Surrogate-model predictions

Task: estimate the estimated r2SCAN+rVV10 result for the CrB$_{4}$(100)/MgSe(100) interface (remark: this method failed a lab check: work of separation).
Answer: work of separation 2.4 J/m²

Task: estimate the estimated r2SCAN+rVV10 result for the PtTe$_{2}$(0001)/TaAs$_{2}$(20$\bar{1}$) interface.
Answer: work of separation 0.65 J/m²

Task: estimate the estimated r2SCAN+rVV10 result for C2/m NbAs2(001) on I4/mmm In(001).
Answer: work of separation 1.85 J/m²

Q: What does estimated r2SCAN+rVV10 give for the Ti$_{5}$Si$_{3}$(0001)/cubic ZnS(111)A interface (remark: this method failed a lab check: work of separation)?
A: The work of separation is 2.34 J/m².